Estimates from a network trained on simulations for materials that may not exist (not simulated directly):

ML-r2SCAN run on tetragonal Rh4Pt5Cu [P4/mmm] finished: imaginary part of the interband dielectric function at 1.25 eV = 46.8
ML-r2SCAN run on tetragonal Ca2TmPt2 [P4/mbm] finished: imaginary part of the interband dielectric function at 1.25 eV = 24.3
ML-r2SCAN run on trigonal Sr5Mg5TaZn4Pt5 [P-31c] finished: imaginary part of the interband dielectric function at 1.25 eV = 25.0
ML-r2SCAN run on orthorhombic CaZn5Al7 [Imm2] finished: imaginary part of the interband dielectric function at 1.25 eV = 62
ML-r2SCAN run on rhombohedral Ti4C3As [R-3m] finished: imaginary part of the interband dielectric function at 1.25 eV = 25.4
ML-r2SCAN run on tetragonal Ca2MoNi3P4 [P-4m2] finished: imaginary part of the interband dielectric function at 1.25 eV = 23.0
ML-r2SCAN run on tetragonal MnPd12Sn3 [P4/mmm] finished: imaginary part of the interband dielectric function at 1.25 eV = 38.5
ML-r2SCAN run on monoclinic Zr16Sc8In2Ag [C2] finished: imaginary part of the interband dielectric function at 1.25 eV = 36.7